Q: What does ML-DFT-r2SCAN give for BaCa3Mg3Al2Zn2 [P1]?
A: The mass density is 2.8 g/cm³.

Task: estimate the ML-DFT-r2SCAN result for PrCs3As6O18 [P42/mmc, tetragonal].
Answer: electron mass m* in the basal (ab) plane 0.5 m_e

Q: What does ML-DFT-r2SCAN give for PdYSb [F-43m, cubic] (at 300 K)?
A: The phonon thermal conductivity for a grain size of 100 nm is 5 W/(m K).

Task: estimate the ML-DFT-r2SCAN result for MnZnSe2 [I-42d, tetragonal].
Answer: phonon cut-off frequency ν_max 246 1/cm